Estimates for ideal, clean interfaces

hexagonal Nb3Te4 (10-10) with a cubic Cu3Au (110) overlayer | surrogate r2SCAN+rVV10 | ideal work of separation 1.76 J/m2
orthorhombic KO (010) with a C11b TaNi2 (001) overlayer | surrogate r2SCAN+rVV10 (remark: this method failed a lab check: work of separation) | ideal work of separation 0.82 J/m2
P4/mbm Ta3B2(110) on Pnma PtSi(101) | surrogate r2SCAN+rVV10 | ideal work of separation 4.27 J/m2
cubic MgPd (110) with a hexagonal LaZn5 (11-21) overlayer | surrogate r2SCAN+rVV10 | ideal work of separation 2.2 J/m2